ML-r2SCAN with spin–orbit coupling predicts that Rb2Hf3OF12 in R-3m has a r2SCAN gap with the coupling of 7.03 eV.